{"formula": "Ba2SnP2", "sg": "P21/c", "case": "(001) surface, from the bulk band edges", "xc": "ML-r2SCAN+rVV10", "IP [eV]": 3.2}
{"formula": "Rb3Er(PO4)2", "sg": "P-3m1", "case": "(10-12) surface, from the bulk band edges", "xc": "ML-HSE06 hybrid DFT", "remark": "4f levels left out", "IP [eV]": 6.6}
{"formula": "SnSe2 (tin diselenide)", "sg": "C2/c", "case": "(10-1) surface, from the bulk band edges", "xc": "ML-HSE06 hybrid DFT", "IP [eV]": 6.4}
{"formula": "Zn2(CO3)(OH)2", "sg": "P21/c", "case": "(10-4) surface, from the bulk band edges", "xc": "ML-HSE06 hybrid DFT", "IP [eV]": 8.0}
{"formula": "InScN2", "sg": "C2/m", "case": "(201) surface, from the bulk band edges", "xc": "ML-HSE06 hybrid DFT", "IP [eV]": 4.8}
{"formula": "BaO2 (barium peroxide)", "sg": "Pna2_1", "case": "(100) surface, from the bulk band edges", "xc": "ML-r2SCAN meta-GGA", "IP [eV]": 3.8}
{"formula": "CsC3ON3", "sg": "P21/c", "case": "(10-1) surface, from the bulk band edges", "xc": "ML-HSE06 hybrid DFT", "IP [eV]": 6.6}
{"formula": "Mg6Ca9Sr10F50", "sg": "P4/mmm", "case": "(001) surface, from the bulk band edges", "xc": "ML-HSE06 hybrid DFT", "IP [eV]": 8.7}
{"formula": "CrSO4·3H2O", "sg": "Cc", "case": "(010) surface, from the bulk band edges", "xc": "ML-HSE06 hybrid DFT", "IP [eV]": 5.7}
{"formula": "Mo2WK2O10", "sg": "P2_12_12_1", "case": "(001) surface, from the bulk band edges", "xc": "ML-HSE06 hybrid DFT", "IP [eV]": 7.8}
{"formula": "AlHg2AgS4", "sg": "I-42m", "case": "(001) surface, from the bulk band edges", "xc": "ML-r2SCAN+rVV10", "IP [eV]": 5.7}
{"formula": "CaGe2P2", "sg": "P4_2mc", "case": "(112) surface, from the bulk band edges", "xc": "ML-r2SCAN+rVV10", "IP [eV]": 4.4}